{"compound": "AgMn2SnSe4", "space_group": "R-3m, #166", "method": "ML-HSE06", "estimated electronic band gap [eV]": 0.0}
{"compound": "SbMg2FeO6", "space_group": "R3, #146", "method": "ML-r2SCAN+U and HSE06", "static ε_r": 12}
{"compound": "In0.1875Ga0.8125Sb/InAs0.875P0.125 on Al0.125Ga0.875Sb(001)", "method": "ML-HSE06 + spin-orbit coupling", "remark": "this method failed a lab check", "hole barrier from In0.1875Ga0.8125Sb into InAs0.875P0.125 [eV]": 0.7}
{"compound": "TcCoSb", "space_group": "I4mm, #107", "system": "(105) surface plane", "method": "ML-r2SCAN", "specific surface energy [J/m²]": 1.1}
{"compound": "monolayer WS2 on Bi(01-12)", "method": "ML-r2SCAN+rVV10 with HSE06 band edges", "remark": "this method failed a lab check", "E_c − E_F at the interface [eV]": 0.5}
{"compound": "CsAgZrTe3", "space_group": "P21/m, #11", "system": "(10-1) surface plane", "method": "ML-r2SCAN+rVV10", "IP [eV]": 2.4}
{"compound": "amorphous Nb0.8Si0.2O2.4 on GaP", "method": "ML-r2SCAN with hybrid band edges", "remark": "a learned potential made the glass; this method failed a lab check", "electron barrier from GaP into Nb0.8Si0.2O2.4 [eV]": 0.2}
{"compound": "KRbN2O6", "space_group": "I4, #79", "method": "ML-r2SCAN", "effective mass of holes [mₑ]": 17}